Surrogate-model predictions

| crystal | theory | work of separation W_sep [J/m^2] |
|---|---|---|
| TiN(100) covered by TaNi2(001) | ML-estimated r²SCAN+rVV10 | 3.61 |